Rough figures, taken from calculations and perturbed at random

Calculations on the Te$_{\mathrm{Si}}$-Au$_{\mathrm{Si}}$ complex in diamond cubic Si with approximate HSE06 yield a pairing energy for Au$_{\mathrm{Si}}^{-}$ + Te$_{\mathrm{Si}}^{2+}$ ⇌ (Au$_{\mathrm{Si}}$-Te$_{\mathrm{Si}}$)$^{+}$ (energy cost of separating the pair) of 1.37 eV.
With approximate HSE06, we obtain for Ti on Hf's site next to interstitial O in HfO2 (space group Pca21) (remark: the host may rearrange around O_i(+2)) a pairing energy for Ti$_{\mathrm{Hf}}^{0}$ + O$_{\mathrm{i}}^{2+}$ ⇌ (Ti$_{\mathrm{Hf}}$-O$_{\mathrm{i}}$)$^{2+}$ (energy cost of separating the pair) of 0.42 eV.
With approximate HSE06, we obtain for the Sc$_{\mathrm{Zr}}$-Sc$_{\mathrm{Zr}}$ complex in baddeleyite (ZrO$_2$) a pairing energy for Sc$_{\mathrm{Zr}}^{0}$ + Sc$_{\mathrm{Zr}}^{0}$ ⇌ (Sc$_{\mathrm{Zr}}$-Sc$_{\mathrm{Zr}}$)$^{0}$ (energy cost of separating the pair) of 1.49 eV.
Calculations on the W$_{\mathrm{Hf}}$-N$_{\mathrm{O}}$ complex in hafnium zirconium oxide (HfZrO$_4$) (space group Pc, monoclinic) (atomically ordered alloy) with approximate HSE06 (remark: a level of N_O–W_Hf may be missing) yield a pairing energy for N$_{\mathrm{O}}^{-}$ + W$_{\mathrm{Hf}}^{2-}$ ⇌ (N$_{\mathrm{O}}$-W$_{\mathrm{Hf}}$)$^{3-}$ (energy cost of separating the pair) of -0.41 eV.
Calculations on C on Al's site next to C on O's site in α-Al2O3 (space group R-3c) with approximate HSE06 (remark: a level of C_Al–C_O may be missing) yield a charge-state transition level (-/0) under the CBM of 4.37 eV.